Crystal, Symmetry, Theory, Result
LaP3O6, Cmcm, ML-r2SCAN+U, density 3.41 g/cm^3
Ba2Sr7Mg19Ge14, P4/nmm, ML-r2SCAN meta-GGA, 44 component of the elastic stiffness tensor in Voigt notation 35.6 GPa
V3AsO9, Cc, ML-r2SCAN meta-GGA, longitudinal piezoelectric d constant maximised over direction 13.9 pC/N
Ag2PdCl4 (silver tetrachloropalladate), P2_1/c, ML-r2SCAN + spin-orbit coupling, r2SCAN band gap with spin-orbit coupling 1.24 eV